{"formula": "FeSiBi2O6", "sg": "Pnma", "xc": "ML-r²SCAN+U", "bulk modulus [GPa]": 85}
{"formula": "TaRuSr2O6", "sg": "C2/m", "xc": "ML-r2SCAN", "estimated band gap [eV]": 0.0}